Machine-learning estimates, not calculations

We ran estimated r2SCAN on C interstitial with charge -2 in Si (diamond-cubic) and found that its rate-limiting migration barrier is 0.62 eV.
We ran surrogate HSE06 on one Ca atom in place of a host In atom directly beside the Cu interstitial in ZB InP and found that its charge-neutral pair binding energy is 1.84 eV.
When a complex of P at an O site and interstitial C in α-Al2O3 is calculated with ML-HSE06, the reaction energy gain for P_O(+1) + C_i(+2) → P_O–C_i(+3) is 3.35 eV.
We ran surrogate HSE06 on a complex of Zn in place of one Sn atom and a C interstitial in rutile SnO2 and found that its binding energy (positive if they attract) (between neutral defects) is 6.03 eV.
We ran ML-predicted r2SCAN on the W_In-V_In pair, q = 0 in In2O3 (Ia-3) (bixbyite) and found that its migration barrier is 3.23 eV.
When Ar migration by the interstitial mechanism in HfZrO4 (Pc) (ordered ferroelectric, charge 0) is calculated with surrogate r2SCAN, the migration barrier is 1.54 eV.
When Ti in interstitial configuration with charge +4 in GaN (wurtzite) is calculated with ML-predicted r2SCAN, the migration enthalpy is 1.73 eV.
When interstitial vanadium diffusion in silicon carbide (P63mc) (4H, charge state +1) is calculated with ML-HSE06, the migration barrier is 3.05 eV.
When the nearest-neighbour pair of substitutional Lu on the Ga site and Mo on the Ga sublattice in β-Ga2O3 is calculated with estimated HSE06 (remark: shallow levels aren't counted), the transition level above valence band (+3/+2) is 1.34 eV.
We ran ML-predicted r2SCAN on Hf migration by the interstitial mechanism in ZrO2 (P42/nmc) (tetragonal, charge +4) and found that its kinetic barrier to long-range diffusion is 2.51 eV.
We ran ML-estimated HSE06 on a complex of strontium in place of one aluminum atom and a cobalt interstitial in wurtzite AlN and found that its defect-pair binding energy for Sr_Al(0) + Co_i(+2) → Sr_Al–Co_i(+2) is 1.29 eV.
When the Mn_Hf-Ta_Hf complex in monoclinic HfO2 (P21/c) is calculated with ML-predicted HSE06, the pair binding energy for a Fermi level at the host's own trapped hole's level is -0.31 eV.